Rough figures, taken from calculations and perturbed at random

Q: What does approximate HSE06 give for the (C(N)–C(Si)) defect complex in beta-Si3N4?
A: The pairing energy (> 0 is attractive) for (C(N)-C(Si))^× from C(N)^× + C(Si)^× is 1.24 eV.

Q: What does approximate HSE06 give for the (Li(Al)–H(i)) defect complex in wurtzite AlN?
A: The pairing energy (> 0 is attractive) for (Li(Al)-H(i))^× from Li(Al)′ + H(i)^• is 2.34 eV.

Task: estimate the approximate HSE06 result for C on O's site next to Ti on Al's site in alpha-Al2O3 [R-3c].
Answer: pairing energy (> 0 is attractive) for (C(O)-Ti(Al))^• from C(O)^× + Ti(Al)^• 0.59 eV

Q: What does approximate HSE06 give for the (O(N)–H(i)) defect complex in sinoite (Si2N2O) (remark: the host may rearrange around O_N–H_i(-2))?
A: The pairing energy (> 0 is attractive) for (O(N)-H(i))′′ from O(N)′ + H(i)′ is 0 eV.

Task: estimate the approximate HSE06 result for the (La(Hf)–V(O)) defect complex in ordered Hf0.5Zr0.5O2 [Pc, monoclinic] (ordered alloy structure).
Answer: pairing energy (> 0 is attractive) for E_F at midgap 1.03 eV

Task: estimate the approximate HSE06 result for Ga on Si's site next to interstitial F in 4H-SiC [P63mc].
Answer: pairing energy (> 0 is attractive) for (Ga(Si)-F(i))^× from Ga(Si)′ + F(i)^• 0.42 eV

Task: estimate the approximate HSE06 result for the (F(S)–Se(S)) defect complex in 2H-MoS2 [P63/mmc, hexagonal] (remark: F_S–Se_S(-1) has its parts in two layers).
Answer: pairing energy (> 0 is attractive) for (F(S)-Se(S))′ from F(S)′ + Se(S)^× -0.1 eV

Task: estimate the approximate HSE06 result for the (C(N)–Sn(Ga)) defect complex in wurtzite GaN.
Answer: pairing energy (> 0 is attractive) for (C(N)-Sn(Ga))^• from C(N)^× + Sn(Ga)^• 0.04 eV

Task: estimate the approximate HSE06 result for the (Sn(Ge)–V(Ge)) defect complex in zinc-blende Si0.5Ge0.5 (ordered alloy structure) (remark: Sn_Ge–v_Ge(-2) can rearrange into a lower defect; Sn_Ge(0) can rearrange into a lower defect; v_Ge(-2) can rearrange into a lower defect).
Answer: pairing energy (> 0 is attractive) for (Sn(Ge)-V(Ge))′′ from Sn(Ge)^× + V(Ge)′′ -0.12 eV

Task: estimate the approximate HSE06 result for the (Ga(Zr)–V(O)) defect complex in m-ZrO2.
Answer: pairing energy (> 0 is attractive) for (Ga(Zr)-V(O))^•• from Ga(Zr)^× + V(O)^•• 0.9 eV

Q: What does approximate HSE06 give for the (H(i)–H(i)) defect complex in rock-salt MgO?
A: The pairing energy (> 0 is attractive) for (H(i)-H(i))′′ from H(i)′ + H(i)′ is 0.15 eV.

Q: What does approximate HSE06 give for the (Sr(Hf)–Ta(Hf)) defect complex in m-HfO2 (remark: the host may rearrange around Sr_Hf–Ta_Hf(+1); the host may rearrange around Sr_Hf(0))?
A: The pairing energy (> 0 is attractive) for (Sr(Hf)-Ta(Hf))^• from Sr(Hf)^× + Ta(Hf)^• is -0.07 eV.

Q: What does approximate HSE06 give for the (V(Ge)–F(i)) defect complex in alpha-Ge?
A: The pairing energy (> 0 is attractive) for (V(Ge)-F(i))^• from V(Ge)^× + F(i)^• is 1.57 eV.

Q: What does approximate HSE06 give for the (In(Ga)–Zn(Ga)) defect complex in zinc-blende GaAs [F-43m, cubic]?
A: The pairing energy (> 0 is attractive) for (In(Ga)-Zn(Ga))′ from In(Ga)^× + Zn(Ga)′ is 0.44 eV.

Q: What does approximate HSE06 give for the (Re(W)–H(i)) defect complex in tungstenite (WS2) [P63/mmc, hexagonal] (remark: the donor level of Re_W is probably too deep)?
A: The pairing energy (> 0 is attractive) for (Re(W)-H(i))^× from Re(W)^× + H(i)^× is 1.34 eV.

Q: What does approximate HSE06 give for the (Fe(Ga)–N(O)) defect complex in β-Ga2O3 [C2/m, monoclinic] (remark: the host may rearrange around Fe_Ga–N_O(+5); Fe_Ga–N_O(+5) may not be converged)?
A: The pairing energy (> 0 is attractive) for Fermi level at the host's own trapped hole's level is -0.31 eV.

Q: What does approximate HSE06 give for the (In(Si)–Sb(Si)) defect complex in diamond cubic Si?
A: The pairing energy (> 0 is attractive) for E_F at midgap is 0.72 eV.

Q: What does approximate HSE06 give for the (Si(In)–V(In)) defect complex in zinc-blende InP (remark: Si_In–v_In can rearrange into a lower defect; v_In can rearrange into a lower defect)?
A: The pairing energy (> 0 is attractive) for (Si(In)-V(In))′′ from Si(In)^• + V(In)′′′ is 0.94 eV.

Task: estimate the approximate HSE06 result for the (Si(Y)–Zr(Y)) defect complex in C-type Y2O3.
Answer: pairing energy (> 0 is attractive) for (Si(Y)-Zr(Y))^× from Si(Y)′ + Zr(Y)^• 0.28 eV

Q: What does approximate HSE06 give for the (Ti(In)–V(In)) defect complex in bixbyite In2O3 (remark: the host may rearrange around Ti_In–v_In(+2); the host may rearrange around v_In(+1))?
A: The pairing energy (> 0 is attractive) for (Ti(In)-V(In))^•• from Ti(In)^• + V(In)^• is 0.39 eV.

Task: estimate the approximate HSE06 result for the (V(O)–V(O)) defect complex in hexagonal La2O3 (remark: a level of v_O(-1) may be missing).
Answer: pairing energy (> 0 is attractive) for (V(O)-V(O))′ from V(O)′ + V(O)^× -0.35 eV